Rb2Cu2TeSe (space group Pmma)
functional: ML-HSE06+D3
estimated smallest direct gap: 2.19 eV

triclinic La₄Hf₃O₁₂ (space group P1̄, No. 2)
functional: ML-GW (G₀W₀@r²SCAN)
estimated smallest direct gap: 6.41 eV

rhombohedral Ba₃In₂(PO₄)₄ (space group R3̄m, No. 166)
functional: ML-HSE06 hybrid DFT
estimated smallest direct gap: 5.70 eV

orthorhombic Ag₂NiGeS₄ (space group Pmn2₁, No. 31)
functional: ML-HSE06 hybrid DFT
estimated smallest direct gap: 1.92 eV

cubic Sr₂YNbS₆ (space group Fm3̄m, No. 225)
functional: ML-r2SCAN meta-GGA
estimated smallest direct gap: 0.73 eV

rhombohedral Ni₂(SeO₃)(TeO₃) (space group R3, No. 146)
functional: ML-r²SCAN+U+rVV10
estimated smallest direct gap: 3.24 eV

tetragonal NiZnTaO₆ (space group P4₂nm, No. 102)
functional: ML-HSE06 hybrid DFT
estimated smallest direct gap: 1.55 eV

orthorhombic Ba₂MgSe₃ (space group Pnma, No. 62)
functional: ML-r²SCAN+rVV10
estimated smallest direct gap: 2.42 eV